Calculated results with some random noise added

monoclinic ZrO$_2$, complex formed by a strontium atom occupying a zirconium lattice site and a tantalum atom occupying a zirconium lattice site; approximate HSE06; binding energy (positive if they attract) (Sr_Zr(-2) + Ta_Zr(+1) → Sr_Zr–Ta_Zr(-1)): 0.26 eV
4H-SiC, complex formed by a boron atom occupying a carbon lattice site and a fluorine atom occupying a carbon lattice site; approximate HSE06; binding energy (positive if they attract) (B_C(-1) + F_C(+3) → B_C–F_C(+2)): 1.65 eV
baddeleyite-type HfO$_2$, complex formed by a tin atom occupying a hafnium lattice site and a strontium atom occupying a hafnium lattice site; approximate HSE06 (remark: some electrons of Sn_Hf–Sr_Hf(-4) may be the host's own); binding energy (positive if they attract) (Sn_Hf(-2) + Sr_Hf(-2) → Sn_Hf–Sr_Hf(-4)): -0.39 eV
alpha-quartz SiO$_2$ (P3$_2$21), complex formed by a boron atom occupying a silicon lattice site and a carbon atom occupying a silicon lattice site; approximate HSE06 (remark: the host may rearrange around B_Si–C_Si(+1)); binding energy (positive if they attract) (B_Si(0) + C_Si(+1) → B_Si–C_Si(+1)): 0.94 eV
monoclinic Ga$_2$O$_3$, complex formed by a silicon atom occupying a gallium lattice site and a vacancy on the gallium sublattice; approximate HSE06 (remark: the host may rearrange around Si_Ga–v_Ga(+1); Si_Ga–v_Ga can rearrange into a lower defect; v_Ga can rearrange into a lower defect); binding energy (positive if they attract) (Si_Ga(+1) + v_Ga(0) → Si_Ga–v_Ga(+1)): 1.4 eV
zinc-blende GaAs (F-43m), B on Ga's site next to S on As's site; approximate HSE06; binding energy (positive if they attract) (B_Ga(0) + S_As(+1) + e⁻ → B_Ga–S_As(0)): -0.01 eV
alpha-Al$_2$O$_3$ (R$\bar{3}$c), complex formed by a chlorine atom occupying an oxygen lattice site and a nitrogen atom occupying an oxygen lattice site; approximate HSE06; binding energy (positive if they attract) (Fermi level at mid-gap): 0.78 eV
GaN, complex formed by a zinc atom occupying a gallium lattice site and a hydrogen interstitial defect; approximate HSE06; binding energy (positive if they attract) (between neutral defects): 4.34 eV
Si, complex formed by a substitutional boron dopant and a fluorine interstitial defect; approximate HSE06; binding energy (positive if they attract) (between neutral defects): 1.97 eV